ML estimates for real and hypothetical materials:

Crystal, Space group, Method, Crystal binding energy relative to isolated atoms [eV atom⁻¹]
GaZn3Pd4Ba2, No. 115, ML-DFT (r2SCAN), 3.33
YO2H2F, No. 11, ML-DFT (r2SCAN), 5.19